FeCuSb₄ (space group P2/m, #10), neutral missing Cu atom (v_Cu), Cu-rich by ML-r2SCAN => defect formation energy 0.57 eV
CrHf₆Cl₁₂ (space group R-3, #148), neutral missing Cl atom (v_Cl), Cl-rich by ML-r2SCAN+rVV10 => defect formation energy 4.44 eV
Y43Sc2Cu16Pd14 (space group P1), neutral Cu vacancy, Cu-rich by ML-r2SCAN => defect formation energy 0.56 eV
Hf4CoGa (space group P4/nbm), neutral Co vacancy, Co-rich by ML-r2SCAN => defect formation energy 1.78 eV
Rb2FeP2O7 (space group P-421m), neutral O vacancy, O-rich by ML-r2SCAN+U => defect formation energy 4.68 eV
ZnTiTe₃ (space group R-3, #148), neutral missing Zn atom (v_Zn), Zn-rich by ML-r2SCAN => defect formation energy 1.12 eV
Mn₂S₅ (space group P1, #1), neutral missing Mn atom (v_Mn), Mn-rich by ML-r2SCAN+rVV10 => defect formation energy 2.68 eV
PbNiIO6 (space group R3m), neutral O vacancy, O-rich by ML-r2SCAN+U => defect formation energy 0.70 eV